Estimates, from a fitted model

# ML-estimated volume per atom [Å³]
Cd2C15S8I2O: 20.0
Co2.25Ni0.75B: 9.36
Ti0.2Mn0.8O: 10.85
Pb2SeI2: 35.7
Ca0.3La1.25Sr0.25Ba1.2Cu3O6.4: 13.86